Ho-Sc-Hg compound HoScHg (Pnma) | ML-r²SCAN | ωp 1.26 eV